Calculated results with some random noise added

Task: estimate the approximate HSE06 result for a nearest-neighbor pair of a titanium atom occupying a hafnium site and substitutional magnesium on the hafnium sublattice in HfO2 (Pca21).
Answer: transition level above valence band (-2/-3) 4.46 eV

Q: What does approximate HSE06 give for the C_O-Zr_Al complex in α-Al2O3?
A: The transition level above valence band (+1/0) is 3.01 eV.